Values estimated by a neural network for real and hypothetical materials.

| formula | space group | theory | VB spin splitting [meV] |
|---|---|---|---|
| trigonal Ag1 La1 Se2 | P3m1, #156 | ML-r²SCAN+SOC | 0.66 |
| orthorhombic Ga1 Se5 Sr2 Y1 | Cmc2$_{1}$, #36 | ML-r²SCAN+SOC | 0.00 |
| monoclinic B17 H17 N3 Sn1 | C2/c, #15 | ML-r²SCAN+SOC | 0.00 |
| monoclinic Na4 Si2 Te6 Y1 | C2, #5 | ML-r²SCAN+SOC | 32.46 |
| orthorhombic Cd1 Cs1 Np1 Te3 | Cmcm, #63 | ML-r²SCAN+SOC | 0.00 |
| orthorhombic B2 Ba3 Ca1 H14 | Fddd, #70 | ML-r²SCAN+SOC | 0.00 |
| AlTe | R3m | ML-r²SCAN+SOC | 0.00 |
| tetragonal Ba1 F8 Hf1 Li2 | I$\bar{4}$, #82 | ML-r²SCAN+SOC | 5.70 |